the β-In0.5Al0.5GaO3–β-Ga1.5Al0.5O3 heterointerface, pseudomorphic on β-Al1.25In0.25Ga0.5O3(001) was studied in an ML model of a dielectric-dependent hybrid with spin–orbit coupling (remark: this method failed a lab check), where its band offset CBM(β-Al0.5Ga1.5O3) − CBM(β-Al0.5In0.5GaO3) equals 0.49 eV.

the erbium(0001)/bismuth sulfide (100) interface was studied in ML-r2SCAN+rVV10 (remark: this method failed a lab check), where its interface separation energy equals 3.11 J m-2.

AlLa on top of amorphous hafnium oxide, with 2 interfacial O atoms per nm² was studied in ML-r2SCAN (remark: a learned potential made the glass), where its work of separation with slabs frozen at the interface geometry equals 2.98 J m-2.

Within ML-r2SCAN, La3RhZn2 (P4/mmm) is found to have a B0 of 59 GPa.

Within an ML model of a dielectric-dependent hybrid with spin–orbit coupling, β-Al1.5In0.25Ga0.25O3/β-Al0.75In0.5Ga0.75O3 on β-Al0.75Ga1.25O3(001) (remark: this method failed a lab check) is found to have a band offset VBM(β-Al1.5In0.25Ga0.25O3) − VBM(β-Al0.75In0.5Ga0.75O3) of -0.45 eV.

Within ML-r2SCAN, BaNdInO4 (P21/c) (at 300 K) is found to have an isotopically pure lattice thermal conductivity of 1.95 W/m·K.

Within ML-HSE06 with spin–orbit coupling, the Al0.9375Ga0.0625As0.875Sb0.125–germanium heterointerface, pseudomorphic on GaAs(001) (remark: this method failed a lab check) is found to have a band offset CBM(Ge) − CBM(Al0.9375Ga0.0625As0.875Sb0.125) of 0.02 eV.

ThTcBr (R-3m) was studied in ML-r2SCAN+rVV10, where its predicted Eg equals 0.00 eV.

Within an ML model of the study of adsorption in HSE06+D4 (starting from r2SCAN's structures), the (102) surface of Hf2Ti2Zn6Ga21 (P21) is found to have a HSE06-D4 Ead of N of -0.96 eV.

CaYZr15Nb3Ni19 (Amm2) was studied in ML-r2SCAN, from the Fermi surface, where its average unscreened plasma frequency equals 2.42 eV.

The (010) surface plane of Tm(SeS3)Cl (Pnma) (from the bulk band edges) was studied in ML-r2SCAN (remark: 4f levels left out), where its VBM depth below vacuum equals 6.66 eV.

The (001) surface plane of BaPd2GaAl (P4/nmm) was studied in ML-r2SCAN, where its E_surf equals 0.74 J m-2.

the zinc metatitanate (0001)/barium bismuthate (010) interface, lattice match 3 was studied in ML-r2SCAN+rVV10 with HSE06 band edges, where its band offset VBM(ZnTiO3) − VBM(BaBiO3) equals -2.00 eV.

AlTaTeO7 (P21) was studied in ML-r2SCAN+rVV10, where its predicted Eg equals 2.98 eV.

Pt7Cu deposited on aluminum antimonide (001) was studied in ML-r2SCAN with HSE06 band edges (remark: this method failed a lab check), where its Schottky barrier Φn equals 1.05 eV.

the SnCPH3O3 bilayer was studied in ML-r2SCAN+rVV10 (remark: this method failed a lab check), where its separation work equals 0.205 J m-2.